Predictions of a model fitted to DFT (not calculations):

We ran ML-r2SCAN on Sr8Ag2Zn (space group C2/m) and found that its predicted band gap is 0.00 eV.